# Approximate values from a learned model for materials that may not exist (not calculations)

With ML-r2SCAN, we obtain for amorphous Nb71B29 oxide (remark: a learned potential made the glass) a total dielectric constant (electronic + ionic) of 17.